Values estimated by a neural network for possibly hypothetical materials

compound & symmetry & case & method & remark & result \\
\hline
I-42d AgInS2(110) on Pbam PbZrO3(001) & - & - & ML-r2SCAN+rVV10 with HSE06 band edges & - & valence offset (film less substrate) 1.2 eV \\
glassy Ga0.12Sb0.1Te0.25Se0.53 & - & - & ML-DFT-HSE06 & a learned potential made the glass & estimated gap without tail states 1.4 eV \\
Al5In5Ge2Sb6S2 & P-1 & (001) face & ML-r2SCAN+rVV10 & - & surface energy 0.6 J/m² \\
glassy Al0.55Si0.31Mg0.14O1.58 & - & - & ML-r2SCAN+rVV10 & a learned potential made the glass & formation energy -3.1 eV/atom \\